Machine-learning estimates, not calculations

surrogate HSE06 gives the P-on-O substitution as a nearest neighbour of Mg at a site normally held by Al in α-Al2O3 a reaction energy gain for Mg_Al(-1) + P_O(+3) → Mg_Al–P_O(+2) of 1.81 eV.
ML-predicted HSE06 gives a complex of one P atom in place of a host O atom and W substituting for Hf at nearest-neighbour separation in monoclinic HfO2 (P21/c) a pair binding energy at total charge -1 of 0.78 eV.
ML-estimated HSE06 gives F on N's site next to interstitial Be in wurtzite GaN a binding energy of the complex formed via F_N(0) + Be_i(+2) + 2 e⁻ → F_N–Be_i(0) of 1.22 eV.
ML-estimated HSE gives iron substituting for carbon paired with vanadium substituting for silicon in 4H-carborundum a binding energy (positive if they attract) (Fe_C(0) + vanadium_Si(0) → Fe_C–vanadium_Si(0)) of 1.43 eV.
ML-predicted HSE06 predicts that Ag on Si's site next to interstitial Fe in silicon has a binding energy (positive if they attract) (between neutral defects) of 1.07 eV.
ML-HSE06 predicts that substitutional tungsten on the zirconium sublattice beside germanium on the zirconium site in monoclinic ZrO2 (P21/c) has a reaction energy gain for Ge_Zr(-2) + W_Zr(+1) → Ge_Zr–W_Zr(-1) of 0.57 eV.